All results below come from a machine-learned surrogate that estimates what the named method would give; none is a calculation or measurement. Some random noise has been added.

For an interstitial B atom located at the SiGe(110)/ZrMo2 (relaxed from COD 1522745) boundary (remark: an idealized interface), the surrogate r2SCAN energy of segregation (dopant at the optimal interface site minus dopant in the semiconductor) is -3.57 eV.
When silicon containing one Ti atom in an interstitial position attached to the dopant-decorated vacancy Ge2V is treated with surrogate HSE06, the sequential binding energy (energy with which the preformed neutral cluster holds one further neutral interstitial) is 3.0 eV.
For reference, the surrogate HSE06 association energy (energy released on pairing, with all species neutral) for substitutional Al on the Cu site with Cd substituting for Cu as its nearest neighbour in Cu2O (Pn-3m) is 1.62 eV.
Applied to C occupying one Si site at the Sc5Si3/SiGe(001) interface (remark: an idealized interface), surrogate r2SCAN gives the bulk-to-interface segregation energy as about -2.18 eV.
Q: What is the surrogate HSE06 binding energy (separated minus paired, all defects neutral) for monolayer MoS2 containing an adsorbed Cu atom and one Co atom adsorbed on the sheet as nearest neighbours? A: 1.1 eV.
Surrogate r2SCAN predicts the segregation energy per dopant atom for the Sb_Ge substitutional defect at the interface of Ge(111) with an overlayer of Sr (remark: an idealized interface) to be about -1.1 eV.
The surrogate HSE06 functional places the binding energy (cost of moving the two defects far apart, all species neutral) for the Mg-on-Mo substitution directly beside the Fe_Mo substitutional defect in monolayer MoS2 at 1.19 eV.
If surrogate r2SCAN is used for an interface between Tl (hcp) and Si(001) containing the Ru interstitial (remark: an idealized interface), the resulting segregation energy (dopant energy at the best interface site minus that inside the semiconductor) is -1.4 eV.
